Machine-learning estimates, not calculations

ML-r²SCAN+rVV10 gives orthorhombic V<sub>3</sub>B<sub>4</sub>(001) on an orthorhombic BaAg<sub>2</sub>(011) substrate an ideal work of separation of 1.97 J m-2. ML-r²SCAN+rVV10 predicts that rhombohedral Fe<sub>2</sub>O<sub>3</sub>(0001) on a trigonal CaMg<sub>2</sub>As<sub>2</sub>(0001) substrate has an ideal work of separation of 1.88 J m-2. ML-r²SCAN+rVV10 predicts that NaCl-type ThGe(100) on a SnSe(010) (Cmcm) substrate (remark: this method failed a lab check: work of separation) has an ideal work of separation of 1.23 J m-2. ML-r²SCAN+rVV10 predicts that cubic SrF<sub>2</sub>(111) on a rock-salt KI(110) substrate has an ideal work of separation of 0.25 J m-2. ML-r²SCAN+rVV10 gives monoclinic TaSb<sub>2</sub>(20-1) on a trigonal Ag<sub>2</sub>F(10-10) substrate an ideal work of separation of 1.08 J m-2. ML-r²SCAN+rVV10 predicts that tetragonal W<sub>2</sub>B(101) on a tetragonal SrGa<sub>4</sub>(103) substrate has an ideal work of separation of 3.14 J m-2. ML-r²SCAN+rVV10 gives M-LiTa<sub>3</sub>O<sub>8</sub>(110) on a xenotime TbPO<sub>4</sub>(110) substrate an ideal work of separation of 0.71 J m-2. ML-r²SCAN+rVV10 gives trigonal PtS<sub>2</sub>(0001) on a trigonal Ge<sub>2</sub>As<sub>2</sub>Te<sub>5</sub>(0001) substrate an ideal work of separation of 0.31 J m-2. ML-r²SCAN+rVV10 gives hexagonal Co(10-10) on an orthorhombic Pt<sub>3</sub>Ge<sub>2</sub>(001) substrate an ideal work of separation of 2.77 J m-2. ML-r²SCAN+rVV10 predicts that orthorhombic Cu<sub>2</sub>GeTe<sub>3</sub>(101) on a B<sub>27</sub>-TiB(101) substrate has an ideal work of separation of 3.43 J m-2. ML-r²SCAN+rVV10 predicts that tetragonal SrNb<sub>4</sub>O<sub>6</sub>(001) on a tetragonal TaMoN(001) substrate has an ideal work of separation of 2.54 J m-2. ML-r²SCAN+rVV10 gives Pd(001) on top of TiC(110) (remark: this method has passed no lab check, and failed one on pairs that react) an ideal work of separation of 4.34 J m-2.